Machine-learning estimates, not calculations

* SiC (P63mc), W migration by the interstitial mechanism, 4H, charge +2: ML-hybrid DFT (HSE06) migration barrier 2.54 eV
* zinc monoxide, complex formed by the Cr interstitial and C at the O position: estimated hybrid DFT (HSE06) (remark: shallow levels aren't counted) (3+/2+) triple donor level below the conduction band 2.5 eV
* BN (F-43m), Ba on B's site next to O on N's site: estimated hybrid DFT (HSE06) association energy for Ba_B^1+ + O_N^1+ -> (Ba_B–O_N)^2+ (positive means attraction) 1.01 eV
* hafnium(IV) oxide (Pca2_1), complex formed by the Cr interstitial and Ca at the Hf position: estimated hybrid DFT (HSE06) association energy for Ca_Hf^2- + Cr_i^1- -> (Ca_Hf–Cr_i)^3- (positive means attraction) 0.05 eV